Surrogate-model predictions

Crystal; System; Functional; Remark; -2/-3 ionization level above the VBM [eV]
monoclinic HfO2; Ni_Hf-Sr_Hf complex; ML-estimated HSE06; shallow levels aren't counted; 2.24